Approximate values: calculated results with some random noise added.

Result for the complex formed by Hf substituting for Si and P substituting for Si in β-silicon nitride (remark: some electrons of Hf_Si(-2) may be the host's own), approximate HSE06 level, pairing energy (positive if bound) for (Hf$_{Si}$-P$_{Si}$)[3-] from Hf$_{Si}$[2-] + P$_{Si}$[-]: 1.2 eV.
Note that the approximate HSE06 3D migration energy barrier E$_m$ for Ar hopping between interstitial positions in AlAs (aluminum arsenide) (F$\bar{4}$3m, No. 216, zinc-blende, q=0) is 1.02 eV.
Applied to scandium incorporated on aluminum, gallium or indium sites at the interface between In$_{0.5}$Al$_{0.5}$As and the In$_{0.5}$Ga$_{0.5}$As(001) substrate (2D concentration of 1.44×10¹⁴ atoms per cm²), approximate r2SCAN gives the change in the band discontinuities ΔE$_v$ and ΔE$_c$ (In$_{0.5}$Al$_{0.5}$As minus In$_{0.5}$Ga$_{0.5}$As) as 0.02 eV.
The approximate HSE06 pairing energy (positive if bound) for neutral defects for the complex formed by N substituting for O and N substituting for O in InGaZnO$_4$ (IGZO) (P2/m, No. 10, atomically ordered alloy) is -0.1 eV.
In the case of the TiSi(210)/SrP(10$\bar{1}$0) interface (remark: this method failed a lab check: a barrier's change between two metals on one substrate), the φ$_{Bn}$ from approximate r²SCAN+rVV10 with HSE06 band edges is -0.15 eV.
In approximate r²SCAN+rVV10 with HSE06 band edges, the conduction band offset of the top layer with respect to the bottom layer associated with a Mo$_x$W$_{1-x}$Te$_2$ (x = 0.5)/WSTe heterobilayer is about -0.6 eV.
Using approximate r2SCAN, we find that the free energy of grain boundary segregation for the Al host with Ru solute at T = 750 K is -0.4 eV.
Next is In on Sn's site next to N on O's site in rutile SnO2 (P42/mnm) (remark: at or just beyond a band edge in HSE06), where approximate PBE0 puts the transition level ε(-/2-) measured down from the CBM at about -0.2 eV.
The approximate HSE06 number for the pairing energy (positive if bound) for (Al$_{Zr}$-Ta$_{Hf}$)[2+] from Al$_{Zr}$[+] + Ta$_{Hf}$[+] of the complex formed by Al substituting for Zr and Ta substituting for Hf in HfZrO$_4$ (HZO) (Pc, No. 7, atomically ordered alloy) (remark: the host may rearrange around Al_Zr–Ta_Hf(+2); the host may rearrange around Al_Zr(+1)) is -0.06 eV.
